# Output of a DFT surrogate for real and hypothetical materials (not simulated directly)

[ML-r²SCAN+rVV10] Ga4BiTe3 [P-43m]: density = 5.80 g/cm³